# Machine-learning estimates for real and hypothetical materials (not first-principles results)

[ML-DFT-r2SCAN] AgC/amorphous ZrO2 stack (remark: a learned potential made the glass; this method failed a lab check): effective work function (EWF) = 4.08 eV
[ML-r2SCAN+rVV10] BaAs3 in C2/m: plasma frequency ωp = 0.86 eV
[ML-DFT (LDA)] Ni8Fe in I4/mmm: incompressibility = 247 GPa
[ML-DFT-r2SCAN] bcc W, Ta at infinite dilution: solution enthalpy referenced to the pure solute element = -0.53 eV
[ML-DFT-r2SCAN] Ba3P2O6 in R-3m: static dielectric constant = 14.0
[ML-DFT-r2SCAN] amorphous Bi75W19B6 (remark: a learned potential made the glass): dens. = 9.05 g/cm3
[ML-DFT-r2SCAN] Al2CaCs2Si2 in R-3m: room-temperature resistivity = 65 micro-ohm cm
[ML-r2SCAN with HSE06 band edges] MoMgBa2O6 in P2_1/c, V_O, in the growth environment that most promotes this defect (remark: further charges may be stable): defect formation energy at mid-gap = -1.81 eV